{"compound": "ordered Na₁.₅Li₀.₅ThSe₃", "space_group": "C2/m, monoclinic", "method": "ML-r2SCAN+rVV10", "remark": "without LO-TO splitting", "maximum zone-center phonon frequency (no LO-TO splitting) [cm⁻¹]": 224}
{"compound": "LiTiF5", "space_group": "C2/c", "method": "ML-r2SCAN+U", "remark": "without LO-TO splitting", "maximum zone-center phonon frequency (no LO-TO splitting) [cm⁻¹]": 707}
{"compound": "Cu₆Ni₅Ag₄W₅", "space_group": "Fmmm, orthorhombic", "method": "ML-r²SCAN", "remark": "without LO-TO splitting", "maximum zone-center phonon frequency (no LO-TO splitting) [cm⁻¹]": 295}
{"compound": "SrNiTi2O6", "space_group": "R3", "method": "ML-r2SCAN+U", "remark": "without LO-TO splitting", "maximum zone-center phonon frequency (no LO-TO splitting) [cm⁻¹]": 746}